# Estimates from a network trained on simulations for possibly hypothetical materials

When TeOF2 [Pnna] is calculated with ML-r2SCAN+rVV10 shifted to the HSE06 gap, the estimated absorption onset energy minus bandgap is 0.169 eV.

We ran ML-r2SCAN shifted to the HSE06 gap on trigonal Pt3AlK2Se6 [P-3m1] and found that its estimated absorption onset energy minus bandgap is 0.121 eV.